Estimates from a network trained on simulations (not calculations).

Formula & Symmetry & Method & Result \\
\hline
La$_3$Nb$_2$ & R-3, #148 & ML-r2SCAN & total density of states (TDOS) at E$_F$ 1.19 per eV per atom \\
FeGe$_6$LaMg$_2$Sc$_2$ & Immm, #71 & ML-r2SCAN & reflectivity (650 nm) 51.2 % \\
AgMgO$_7$V$_2$ & C2, #5 & ML-r²SCAN+U shifted to the HSE06 gap & refractive index at 589 nm 2.52 \\
Au$_2$IO$_8$Pa & P-3m1, #164 & ML-r²SCAN shifted to the HSE06 gap & n$_{⊥c}$ (λ = 589 nm) 2.64 \\
C$_2$H$_6$O$_6$Sr & P2$_1$2$_1$2$_1$, #19 & ML-HSE06 & R (below E$_g$) 0.0436 \\
La$_3$MgN$_3$ & I-43m, #217 & ML-r2SCAN & volume-specific absorption cross-section σ$_{abs}$/V of a small sphere in H₂O (700–1350 nm) 13.1 μm²/μm³ \\
Ca6Zn9Ni10Pd20 & C2/m & ML-r2SCAN & imaginary part of the dielectric function at 633 nm 18.4 \\
Ag$_3$Co$_4$Cu$_2$Mg$_6$Sc$_3$ & Immm, #71 & ML-r2SCAN & cohesive energy of the solid 3.30 eV per atom \\